Machine-learning estimates, not calculations

Formula & Space group & System & Method & Remark & Result \\
\hline
Si2N2O & Cmc21 & complex of Mg substituting for Si and S in place of one O atom & ML-predicted HSE06 & - & energy gain upon Mg_Si(0) + S_O(+1) → Mg_Si–S_O(+1) 3.51 eV \\
germanium & - & interstitial O in the first coordination shell of the Be_Ge substitutional defect & estimated HSE06 & - & pair binding energy for a Fermi level at mid-gap 0.45 eV \\
ZrSiO4 & I41/amd & missing O atom beside B replacing a Si atom & ML-predicted HSE06 & - & stabilization energy of the pair in B_Si(0) + v_O(+2) → B_Si–v_O(+2) 1.82 eV \\
polar orthorhombic HfO2 & - & interstitial Fe beside Cu in place of one Hf atom & ML-estimated HSE06 & shallow levels aren't counted & energy of the -2/-3 transition below the conduction band bottom 1.66 eV \\
wurtzite AlN & - & lutetium on the aluminum site beside hafnium at an aluminum site & estimated HSE06 & - & binding energy (positive if they attract) (Fermi level at the valence band's top) -0.03 eV \\
wurtzite GaN & - & As_N-O_i pair & ML-predicted HSE06 & shallow levels aren't counted & (+3/+2) level measured from the valence band maximum 0.1 eV \\
theta-Al2O3 & - & iron atom at an interstitial site beside silicon substituting for aluminum & ML-estimated HSE06 & shallow levels aren't counted & +2/+1 level below the conduction band minimum 2.9 eV \\
beta-Si3N4 & P63/m & Y substituting for Si beside Al replacing a Si atom & ML-estimated HSE06 & - & binding energy (attraction positive) for Al_Si(-1) + Y_Si(-1) → Al_Si–Y_Si(-2) -0.72 eV \\
MgO & Fm-3m & F on the O site paired with a Cl_i interstitial & ML-predicted HSE06 & shallow levels aren't counted & transition level for +1/0 relative to the VBM 3.3 eV \\
zinc-blende CdTe & - & nearest-neighbour pair of the Cl-on-Te substitution and a single P atom replacing Te & ML-predicted HSE06 & - & charge-conserving binding energy for Cl_Te(+1) + P_Te(-1) → Cl_Te–P_Te(0) 0.37 eV \\
Hf0.5Zr0.5O2 in hafnia's polar orthorhombic form, with Hf and Zr in alternate (001) planes & - & nearest-neighbour configuration of a single Ta atom replacing Zr and Sc occupying one Hf site & ML-HSE06 & - & binding energy when E_F lies at the conduction band's bottom -0.34 eV \\
4H-SiC & - & N interstitial carrying total charge +3 & surrogate HSE06 & - & energy barrier for diffusion (excluding formation) 1.75 eV \\